Surrogate-model predictions

With ML-predicted HSE, we obtain for Ag on the Al site complexed with Fe on the Al site (Ag_Al–Fe_Al) in alpha-Al2O3 (remark: shallow levels aren't counted) a transition level ε(0/1−) measured down from the CBM of 6.6 eV.
Calculations on Si on the O site complexed with interstitial Na (Si_O–Na_i) in cubic CeO2 with ML-predicted HSE yield a binding energy E_b for neutral pair from neutral constituents (positive = bound) of 1.32 eV.